Output of a DFT surrogate for real and hypothetical materials:

| Crystal | Symmetry | Case | Theory | Remark | Result |
|---|---|---|---|---|---|
| amorphous Ni₀.₇₄Si₀.₂₆ | - | - | ML-r2SCAN meta-GGA | a learned potential made the glass | density 7.8 g/cm³ |
| IrGa₅Sr₃O₁₁ | P2₁/c | (100) face | ML-RPBE | - | adsorption energy of C by RPBE 4.1 eV |
| Mn3ZnN | P21/m | (130) surface | ML-r2SCAN meta-GGA | - | surface energy 1.3 J/m² |
| Pt₂Te₃/Ge(111) | - | - | ML-r2SCAN meta-GGA | - | interface energy 0.3 J/m² |
| CaMoO₄(001) with a NiAl(110) overlayer | - | - | ML-r2SCAN+rVV10 with HSE06 band edges | - | electron barrier 0.5 eV |
| amorphous Al₀.₄₃Si₀.₃Nb₀.₁₅Y₀.₁₂O₁.₈ | - | - | ML-r2SCAN meta-GGA | a learned potential made the glass | static dielectric constant 9 |
| Pb₂AgK₃O₆ | C2/m | - | ML-r2SCANh | - | static dielectric constant 13 |
| La2Al2Ge | Cmcm | (010) surface | ML-r2SCAN+rVV10 | - | work function 2.3 eV |
| rhombohedral BaTiO₃(112̄0) covered by TaN(101̄1) (P6̄2m) | - | - | ML-r2SCAN+rVV10 with HSE06 band edges | this method failed a lab check | electron barrier 0.2 eV |
| Ir₂CoSe₄ | Fd3̄m | (100) face | ML-RPBE | - | adsorption energy of H by RPBE -0.2 eV |
| amorphous Al53B47 oxynitride with 17% N | - | - | ML-r2SCAN with HSE06's shift | a learned potential made the glass; this method failed a lab check | estimated Tauc gap 5.7 eV |
| Hf₃SiO₈ | P1̄ | O vacancy | an ML model of the study of a defect (r2SCAN, against HSE06's band edges) | further charges may be stable | defect's formation energy in mid-gap, under the growth that favours it 0.1 eV |
| bromine in copper at 900 K | - | - | ML-r2SCAN meta-GGA | - | free energy of segregation to grain boundaries -1.1 eV |
| Li₃Te₂S | P3̄m1 | (112̄0) face | ML-r2SCAN+rVV10 | - | work function 4.5 eV |
| amorphous Sb₀.₅₆Se₀.₂₃S₀.₁₃Si₀.₀₈ | - | - | ML-r2SCAN meta-GGA | a learned potential made the glass | static dielectric constant 27 |
| Tl(0001)/ZrNCl monolayer junction | - | - | ML-r2SCAN+rVV10 with HSE06 band edges | this method failed a lab check | electron barrier 0.1 eV |
| Mo₂YLiO₈ | P2/c | - | ML-r2SCAN meta-GGA | without LO-TO splitting | highest zone-center phonon frequency 920 cm⁻¹ |
| AlAsSb (Sb content 31.25%)/Hg₀.₅Cd₀.₅S₀.₈₁₂₅Te₀.₁₈₇₅ grown on InP(110) | - | - | ML-HSE06 + SOC | this method failed a lab check | hole barrier from the first layer into the second 0.5 eV |
| YLaTe₃ | Cmcm | vanadium dopant on a Te site | ML-r2SCAN+rVV10 with HSE06 band edges | further charges may be stable | transition level above valence band (0/-1) 0.4 eV |
| TlCuMgCdS4 | I-4 | at 300 K | ML-r2SCAN+rVV10 | - | isotopically pure lattice thermal conductivity 4 W/(m K) |
| Co₂Al₇Nb₂Ca | I4/mmm | - | ML-r2SCAN meta-GGA | - | formation energy -0.4 eV per atom |
| La2ZnTe4 | C2/m | (40-1) surface | ML-r2SCAN+rVV10 | - | surface energy 0.4 J/m² |
| LaGa₂(0001) on Sr₂PdO₃(001) | - | - | ML-r2SCAN+rVV10 | this method failed a lab check | work of separation 1.8 J/m² |
| Al₆Th₂CeSr₃O₁₈ | P4/mmm | - | ML-HSE06 hybrid DFT | - | electronic permittivity 4.0 |
| KCl(100) on SrSiO₃(100), fit 3 | - | - | ML-r2SCAN+rVV10 | this method failed a lab check | work of separation 0.5 J/m² |
| Zn₄Pd₂La₃ | C2/m | (010) face | ML-r2SCAN meta-GGA | - | work function 3.3 eV |
| B4Nb2O11 | P-1 | (001) surface | ML-r2SCAN meta-GGA | - | surface energy 0.3 J/m² |
| amorphous Fe68B21Zr11 | - | - | ML-r2SCAN meta-GGA | a learned potential made the glass | formation energy 0.0 eV/atom |
| KNbS5 | P21/c | interstitial Nb, in the growth that favours it most | ML-r2SCAN with HSE06 band edges | further charges may be stable | formation energy with Fermi level in mid gap 3.0 eV |
| Pm-3m Cu3Au(111) on Fm-3m HoS(100) | - | - | ML-r2SCAN+rVV10 | this method failed a lab check | work of separation 1.9 J/m² |
| C₆H₈Cl₂CuRh₂ | C2/m | - | ML-r2SCAN+rVV10 | - | estimated band gap 0.4 eV |
| ordered Sn₀.₁₂₅Ge₀.₈₇₅Te | R3m | Ge self-interstitial | ML-r2SCAN+rVV10 with HSE06 band edges | further charges may be stable | transition level above valence band (+1/0) 0.2 eV |